Machine-learning estimates, not calculations

ScSb(100) with a TiB2(10-11) overlayer by ML-r2SCAN+rVV10 -> work of separation 2.13 J/m²
Fm-3m Cu(111) on Cmc21 MoP2(010) by ML-r2SCAN+rVV10 -> work of separation 2.11 J/m²
F-43m GaN(110) on Fm-3m SrSe(100) by ML-r2SCAN+rVV10 -> work of separation 0.65 J/m²
Dy2O2Te(101) with a V(100) overlayer by ML-r2SCAN+rVV10 (remark: this method failed a lab check: work of separation) -> work of separation 1.96 J/m²